Compound, Symmetry, Theory, Result
Ba7Ge6O19(001) surface, C2/m, ML-RPBE, oxygen adsorption energy calculated with the RPBE functional 3.12 eV
ThCo2Sb2(001) surface, P4/nmm, an ML model of the study of adsorption in HSE06+D4 (starting from r2SCAN's structures), S adsorption energy (HSE06+D4) -2.35 eV